Predictions of a model fitted to DFT for materials that may not exist.

With ML-r2SCAN+rVV10 with HSE06 band edges, we obtain for orthorhombic TaVO$_5$(100) covered by hexagonal GaN(10$\bar{1}$0) a barrier height for holes going from GaN to TaVO$_5$ of 2.18 eV.
Calculations on Dy$_2$YSc$_3$Si$_3$O$_{15}$(100) surface (P$\bar{4}$2m) (from the bulk band edges) with ML-hybrid DFT (HSE06) (remark: 4f levels left out) yield an ionisation energy of 7.62 eV.